Estimates for ideal, clean interfaces

Crystal	Method	Remark	Work of separation [J/m^2]
Pm-3m trinickel silicide (100) on a P2₁/m hafnium trisulfide (001) substrate	surrogate r2SCAN+rVV10	this method failed a lab check: work of separation	2.24
Cmcm scandium digermanide (010) on a P4₂/ncm gold(I) bromide (001) substrate	surrogate r2SCAN+rVV10	this method failed a lab check: work of separation	1.46
Cmcm CaTi₂O₄ (021) on a Pm-3m FeNi₃ (110) substrate	surrogate r2SCAN+rVV10	-	3.6
Rh(111) on B-ended MgB2(0001) (aluminium diboride structure)	surrogate r2SCAN+rVV10	this method has passed no lab check, and failed one on pairs that react	5.35
P63/mmc CuS(0001) on P63/mmc Hf(10-11)	surrogate r2SCAN+rVV10	-	3.45
Pm-3m ErMg (111) on a P-3m1 lanthanum oxide (0001) substrate	surrogate r2SCAN+rVV10	this method failed a lab check: work of separation	1.52
Pm-3n Nb3Sn(110) on Pmmn Cu3Sn(100)	surrogate r2SCAN+rVV10	-	3.68
P2/c gadolinium tantalate (010) on an I4/mmm RbAgO (110) substrate	surrogate r2SCAN+rVV10	-	0.63
Fm-3m platinum (100) on a Fd-3m gadolinium titanate (100) substrate	surrogate r2SCAN+rVV10	this method failed a lab check: work of separation	1.27
sodium (110)/Ti-terminated 211 MAX-type Ti₂AlN (0001) interface	surrogate r2SCAN+rVV10	this method has passed no lab check, and failed one on pairs that react	1.57
Pnnm PtGe2(110) on Pm-3m RuAl(111)	surrogate r2SCAN+rVV10	-	4.2
Fm-3m yttrium phosphide (100) on a C2/m Ni₃Sn₄ (001) substrate	surrogate r2SCAN+rVV10	-	1.26
sodium (110)/rock salt-type vanadium carbide (001) interface	surrogate r2SCAN+rVV10	this method has passed no lab check, and failed one on pairs that react	1.13
C2/m Ni₃Sn₄ (001) on a R-3m Bi₃Se₄ (0001) substrate	surrogate r2SCAN+rVV10	-	1.18
Pmmn Cu₃Al (001) on a R-3 barium hexafluorostannate (01-12) substrate	surrogate r2SCAN+rVV10	this method failed a lab check: work of separation	0.59
R-3m MoB2(10-14) on P63/mmc Pt2Si3(10-10)	surrogate r2SCAN+rVV10	-	2.73
Im-3m tungsten (110) on a R-3m antimony telluride (0001) substrate	surrogate r2SCAN+rVV10	this method failed a lab check: work of separation	1.81
calcium (111)/Mg-terminated cubic perovskite-type potassium magnesium fluoride (001) interface	surrogate r2SCAN+rVV10	this method failed a lab check: a work of adhesion's change between two substrates	0.41
Pnma Pt₂Ge₃ (100) on a Pnma dicalcium silicide (100) substrate	surrogate r2SCAN+rVV10	this method failed a lab check: work of separation	2.28
Pbam Bi2Al4O9(100) on I-42m Cu2CdSnS4(001)	surrogate r2SCAN+rVV10	-	0.44
Fm-3m Pb(110) on P6/mmm TiB2(10-11)	surrogate r2SCAN+rVV10	-	1.49
Pm-3m MgAu(110) on R-3m Bi2Se3(0001)	surrogate r2SCAN+rVV10	this method failed a lab check: work of separation	0.61
Fm-3m palladium (111) on a Pmn2₁ Cu₂MgSiS₄ (010) substrate	surrogate r2SCAN+rVV10	this method failed a lab check: work of separation	1.42
Fm-3m Pt(111) on C2/m NbSb2(20-1)	surrogate r2SCAN+rVV10	-	2.93
Pmmn Cu₃Al (100) on a P6₃/mmc Pt₂Si₃ (0001) substrate	surrogate r2SCAN+rVV10	-	2.66
Fd-3m YPt₂ (100) on a Pm-3m lead titanate (100) substrate	surrogate r2SCAN+rVV10	this method failed a lab check: work of separation	3.02
Fm-3m palladium (100) on a F-43m cadmium telluride (110) substrate	surrogate r2SCAN+rVV10	this method failed a lab check: work of separation	1.92
copper (111)/molybdenum disilicide-type tungsten disilicide (101) interface	surrogate r2SCAN+rVV10	this method has passed no lab check, and failed one on pairs that react	3.38
Fm-3m zirconium carbide (100) on a P-42₁m barium triselenide (001) substrate	surrogate r2SCAN+rVV10	this method failed a lab check: work of separation	1.08
cerium (001)/zircon-type yttrium orthovanadate (110) interface	surrogate r2SCAN+rVV10	this method failed a lab check: a work of adhesion's change between two substrates	1.71
P-3m1 neodymium oxyselenide (01-11) on a Fd-3m silicon (100) substrate	surrogate r2SCAN+rVV10	-	1.22
Pm-3n tungsten (110) on a P6₃/mmc silver aluminate (10-10) substrate	surrogate r2SCAN+rVV10	this method failed a lab check: work of separation	2.48